Formula & Functional & Remark & Threshold shift [V] \\
\hline
amorphous SiO$_{2}$/HfO$_{2}$ gate stack with 3.6×10¹⁴ cations/cm² in its 50% Be–50% La oxide dipole layer & ML-r2SCAN & a learned potential made the glass; this method failed a lab check; the HfO2 is largely crystalline & -0.35 \\